These calculated values have been blurred a little, so none is exact

Q: What does approximate HSE06 give for S on O's site next to Ta on Hf's site in monoclinic HfO2 (P21/c) (remark: a level of S_O–Ta_Hf may be missing)?
A: The binding energy associated with S_O(0) + Ta_Hf(+1) → S_O–Ta_Hf(+1) is -0.08 eV.